Predictions of a model fitted to DFT for known or invented materials (not first-principles results).

Calculations on amorphous P$_2$O$_5$-MgO (molar ratio 75.4:24.6) with ML-r²SCAN (remark: a learned potential made the glass) yield a static k value of 5.01.
Calculations on amorphous Si$_{0.63}$Sr$_{0.33}$B$_{0.04}$O$_{0.64}$N$_{0.67}$ with ML-r²SCAN (remark: a learned potential made the glass) yield a static k value of 9.7.
Calculations on amorphous Te$_{0.42}$Zr$_{0.31}$Si$_{0.27}$O$_{0.58}$N$_{0.95}$ with ML-r²SCAN (remark: a learned potential made the glass) yield a static k value of 19.7.
Calculations on amorphous Al$_{0.55}$Mg$_{0.45}$O$_{0.91}$N$_{0.24}$ with ML-r²SCAN (remark: a learned potential made the glass) yield a static k value of 9.5.